Estimates for ideal, clean interfaces

Crystal  Theory  Remark  Result
MgAg(110) (Pm-3m)/Pd$_{2}$Si(10-10) (P-62m) junction  surrogate r2SCAN+rVV10  -  work of interfacial separation 2.52 J m⁻²
P6322 Ni3N(11-21) on P4/mmm CuAu(101)  surrogate r2SCAN+rVV10  -  work of interfacial separation 3.09 J m⁻²
I4/mcm KInTe2(211) on P63/mmc BaNiO3(10-10)  surrogate r2SCAN+rVV10  -  work of interfacial separation 0.48 J m⁻²
Ba(110) on C(0001) (graphite structure)  surrogate r2SCAN+rVV10  this method failed its lab check  work of separation (WoS) 0.65 J m⁻²
FeSn(20-21) (P6/mmm)/BaMg$_{2}$P$_{2}$(10-11) (P-3m1) junction  surrogate r2SCAN+rVV10  this method failed a lab check: work of separation  work of interfacial separation 0.83 J m⁻²
Ru(0001) (P6$_{3}$/mmc)/Mo$_{3}$Si(111) (Pm-3n) junction  surrogate r2SCAN+rVV10  -  work of interfacial separation 4.99 J m⁻²
CdAs$_{2}$(110) (I4$_{1}$22)/Ca$_{4}$As$_{2}$O(001) (I4/mmm) junction  surrogate r2SCAN+rVV10  -  work of interfacial separation 1.08 J m⁻²
LaRu$_{2}$(100) (Fd-3m)/NdMg$_{2}$(100) (Fd-3m) junction  surrogate r2SCAN+rVV10  -  work of interfacial separation 2.93 J m⁻²
Nb$_{3}$Al$_{2}$C(100) (P4$_{1}$32)/YZn(100) (Pm-3m) junction  surrogate r2SCAN+rVV10  -  work of interfacial separation 3.36 J m⁻²
Nb$_{2}$AlC(0001) (P6$_{3}$/mmc)/VIr$_{3}$(110) (Pm-3m) junction  surrogate r2SCAN+rVV10  -  work of interfacial separation 6.34 J m⁻²
I4/mmm TaNi2(110) on P42/mnm RuO2(100)  surrogate r2SCAN+rVV10  -  work of interfacial separation 3.96 J m⁻²
Nb(110)/Mo$_{2}$N(101) interface  surrogate r2SCAN+rVV10  this method has passed no lab check, and failed one on pairs that react  work of separation (WoS) 4.69 J m⁻²